R-3m KDyS2 (10-14)/Pbca ZnAs (100) interface | ML-r2SCAN+rVV10 | shortest interatomic distance across the interface 2.4 Å